Compound & Symmetry & Method & Bulk modulus [GPa] \\
\hline
rhombohedral In$_{3}$Pd$_{2}$ & No. 148 & ML-r²SCAN+rVV10 & 102 \\
orthorhombic Ca$_{2}$Fe$_{2}$Ti$_{4}$O$_{13}$ & No. 51 & ML-r²SCAN+U & 173 \\
monoclinic Ba$_{2}$Bi$_{2}$O$_{5}$ & No. 14 & ML-r2SCAN & 52 \\
monoclinic ZrPd$_{2}$Cu & No. 8 & ML-r2SCAN & 168 \\